Q: What does ML-RPBE give for the (111) face of triclinic Cu$_{5}$Ga$_{4}$ (space group P-1)?
A: The E$_{ad}$ of N using RPBE is 0.93 eV.

Task: estimate the ML-r2SCAN+rVV10 result for monoclinic RbTaAs$_{2}$O$_{8}$ (space group C2/c).
Answer: modulus of elasticity in shear 26.3 GPa

Q: What does ML-r2SCAN+rVV10 give for triclinic S$_{15}$H$_{13}$NO$_{5}$ (space group P1)?
A: The hole effective mass is 9.7 m_0.

Q: What does ML-r2SCAN+rVV10 give for amorphous Hf$_{31.1}$Si$_{7.3}$O$_{31.4}$N$_{30.2}$ (remark: a learned potential made the glass)?
A: The density is 8.88 g/cm^3.

Task: estimate the ML-HSE result for CsGd(CO3)2 (space group P-1).
Answer: optical dielectric constant 2.67

Q: What does ML-HSE give for hexagonal MnHgSe$_{2}$S$_{2}$ (space group P-6m2)?
A: The estimated E$_{gap}$ is 0.00 eV.

Q: What does ML-HSE give for the (101) face of orthorhombic TlBaVO$_{4}$ (space group Pnma) (from the bulk band edges)?
A: The ionization energy is 6.26 eV.

Q: What does ML-r2SCAN+rVV10 give for amorphous Si37As33Hf30 oxide (remark: a learned potential made the glass)?
A: The density is 4.61 g/cm^3.

Q: What does ML-r²SCAN give for a dilute Ni solute in Mo (space group Im-3m)?
A: The solution energy E$_{sol}$ (elemental solute reference) is 0.87 eV.

Task: estimate the ML-r2SCAN+D3 result for amorphous germanium-silicon-arsenic-tellurium (17 at.% Ge, 48 at.% Si, 5 at.% As and 30 at.% Te) (remark: a learned potential made the glass).
Answer: E$_{form}$ -0.01 eV per atom

Task: estimate the ML-r²SCAN result for a neutral vacant S site in orthorhombic MgCd$_{2}$In$_{2}$As$_{2}$Se$_{2}$S (space group Imm2) (at the S-rich extreme).
Answer: defect formation enthalpy ΔH$_{f}$ 3.33 eV

Task: estimate the ML-HSE result for F incorporated on the Se sublattice in monoclinic Mg$_{3}$Se$_{2}$S (space group Cc) (remark: further charges may be stable).
Answer: (0/+1) charge transition level above the VBM 3.15 eV